# Surrogate-model predictions for real and hypothetical materials (not first-principles results)

When the (041) surface of LiTlUS3 in Cmcm is calculated with ML-r²SCAN+rVV10, the ionization energy is 4.3 eV.
We ran ML-r²SCAN+D3 on amorphous Si27Te67Se6 (remark: a learned potential made the glass) and found that its formation energy per atom is 0.0 eV/atom.